Formula & System & Theory & Change of net moment [μB] \\
\hline
stannite-type ZnCu$_2$GeTe$_4$ & neutral V$_{\mathrm{Te}}$ center, under tellurium-rich conditions & ML-r2SCAN & 0.0 \\